{"formula": "BaLa2O4", "sg": "C2/c", "case": "O migration by the vacancy mechanism, charge: -2, path: the easiest", "xc": "ML-r²SCAN on a learned potential's paths", "migration barrier [eV]": 0.5}
{"formula": "tin dioxide (SnO2)", "sg": "Pbcn", "case": "oxygen vacancy hopping, path: the easiest", "xc": "ML-r²SCAN on a learned potential's paths", "migration barrier [eV]": 1.2}
{"formula": "Mg3MoN4", "sg": "Pmn21", "case": "Mg migration by the vacancy mechanism, charge: 2, path: the easiest", "xc": "ML-HSE06 on a learned potential's paths", "migration barrier [eV]": 1.2}
{"formula": "Sr3Ge2O7", "sg": "I4/mmm", "case": "oxygen vacancy hopping, ion charge: -2, path: the easiest", "xc": "ML-r²SCAN on a learned potential's paths", "migration barrier [eV]": 0.8}
{"formula": "Ag2B2TeS3", "sg": "C2", "case": "silver vacancy hopping, ion charge: 1, path: the easiest", "xc": "ML-HSE06 on a learned potential's paths", "migration barrier [eV]": 0.2}
{"formula": "RhSi2", "sg": "Fm-3m", "case": "interstitial silicon diffusion, path: the easiest", "xc": "ML-r²SCAN on a learned potential's paths", "migration barrier [eV]": 1.2}
{"formula": "Sc2OSe2", "sg": "Pnma", "case": "selenium vacancy hopping, ion charge: 2, path: the easiest", "xc": "ML-r²SCAN on a learned potential's paths", "migration barrier [eV]": 1.1}
{"formula": "RbSnRh3S7", "sg": "P2/c", "case": "interstitial tin diffusion, ion charge: 3, path: the easiest", "xc": "ML-r²SCAN+rVV10 on a learned potential's paths", "migration barrier [eV]": 0.7}
{"formula": "Ac2Sn2O7", "sg": "Fd-3m", "case": "actinium vacancy hopping, ion charge: 3, path: the easiest", "xc": "ML-r²SCAN on a learned potential's paths", "migration barrier [eV]": 2.9}
{"formula": "Mo2NiP2", "sg": "Immm", "case": "P migration by the vacancy mechanism, path: the easiest", "xc": "ML-r²SCAN on a learned potential's paths", "migration barrier [eV]": 1.4}
{"formula": "ordered GaP0.25As0.75", "sg": "P-43m", "case": "gallium vacancy hopping, ion charge: 3, path: the easiest", "xc": "ML-HSE06 on a learned potential's paths", "migration barrier [eV]": 1.9}
{"formula": "Cs2MgSiS4", "sg": "Pc", "case": "cesium vacancy hopping, ion charge: 1, path: the easiest", "xc": "ML-r²SCAN on a learned potential's paths", "migration barrier [eV]": 0.4}
{"formula": "Hg2Cu3SeS4", "sg": "I-4m2", "case": "interstitial copper diffusion, ion charge: 2, path: the easiest", "xc": "ML-HSE06 on a learned potential's paths", "migration barrier [eV]": 0.2}
{"formula": "Ba2WMoO8", "sg": "I-4", "case": "molybdenum vacancy hopping, ion charge: 3, path: the easiest", "xc": "ML-r²SCAN on a learned potential's paths", "migration barrier [eV]": 1.9}
{"formula": "LiSrRu2O8", "sg": "C2/m", "case": "interstitial oxygen diffusion, path: the easiest", "xc": "ML-r²SCAN on a learned potential's paths", "migration barrier [eV]": 0.8}
{"formula": "BaLa2Sc2NiO8", "sg": "P21", "case": "O migration by the interstitial mechanism, charge: -2, path: the easiest", "xc": "ML-HSE06 on a learned potential's paths", "migration barrier [eV]": 1.1}
{"formula": "Ba2BiTe", "sg": "R32", "case": "interstitial tellurium diffusion, path: the easiest", "xc": "ML-r²SCAN+rVV10 on a learned potential's paths", "migration barrier [eV]": 0.4}
{"formula": "Lu2Ge2O7", "sg": "Fd-3m", "case": "O migration by the vacancy mechanism, charge: -2, path: the easiest", "xc": "ML-HSE06 on a learned potential's paths", "migration barrier [eV]": 0.7}
{"formula": "CaMg5Ag2", "sg": "Immm", "case": "calcium vacancy hopping, path: the easiest", "xc": "ML-r²SCAN on a learned potential's paths", "migration barrier [eV]": 1.1}
{"formula": "PbCdO2(OH)2", "sg": "P21/c", "case": "Pb migration by the vacancy mechanism, charge: 2, path: the easiest", "xc": "ML-HSE06 on a learned potential's paths", "migration barrier [eV]": 1.9}
{"formula": "LiAlSe2", "sg": "I-42d", "case": "Li migration by the vacancy mechanism, charge: 2, path: the easiest", "xc": "ML-HSE06 on a learned potential's paths", "migration barrier [eV]": 0.5}
{"formula": "VNi2P3", "sg": "Pmc21", "case": "Ni migration by the interstitial mechanism, path: the easiest", "xc": "ML-r²SCAN on a learned potential's paths", "migration barrier [eV]": 0.7}
{"formula": "strontium orthosilicate (Sr2SiO4)", "sg": "Cmce", "case": "oxygen vacancy hopping, ion charge: -2, path: the easiest", "xc": "ML-r²SCAN on a learned potential's paths", "migration barrier [eV]": 0.6}
{"formula": "Ba5Ge8O21", "sg": "C2/c", "case": "Ba migration by the vacancy mechanism, charge: 2, path: the easiest", "xc": "ML-HSE06 on a learned potential's paths", "migration barrier [eV]": 1.2}
{"formula": "Li2CdSiS4", "sg": "Pmn2_1", "case": "lithium vacancy hopping, ion charge: 1, path: the easiest", "xc": "ML-HSE06 on a learned potential's paths", "migration barrier [eV]": 0.6}
{"formula": "LaIrAl6", "sg": "P4/mmm", "case": "interstitial iridium diffusion, path: the easiest", "xc": "ML-r²SCAN on a learned potential's paths", "migration barrier [eV]": 1.5}
{"formula": "HfAl8C7", "sg": "R-3m", "case": "aluminum vacancy hopping, path: the easiest", "xc": "ML-r²SCAN on a learned potential's paths", "migration barrier [eV]": 1.3}
{"formula": "W3Se4", "sg": "C2/m", "case": "selenium vacancy hopping, path: the easiest", "xc": "ML-r²SCAN on a learned potential's paths", "migration barrier [eV]": 1.8}
{"formula": "barium orthogermanate (Ba2GeO4)", "sg": "P2_1/c", "case": "barium vacancy hopping, ion charge: 2, path: the easiest", "xc": "ML-HSE06 on a learned potential's paths", "migration barrier [eV]": 1.5}
{"formula": "Ge3Mo", "sg": "P-4m2", "case": "germanium vacancy hopping, path: the easiest", "xc": "ML-r²SCAN on a learned potential's paths", "migration barrier [eV]": 0.4}
{"formula": "YTe8O7", "sg": "Cmmm", "case": "oxygen vacancy hopping, path: the easiest", "xc": "ML-r²SCAN on a learned potential's paths", "migration barrier [eV]": 0.6}
{"formula": "Zn2Mo3O8", "sg": "P6_3mc", "case": "zinc vacancy hopping, ion charge: 2, path: the easiest", "xc": "ML-r²SCAN+U on a learned potential's paths", "migration barrier [eV]": 0.9}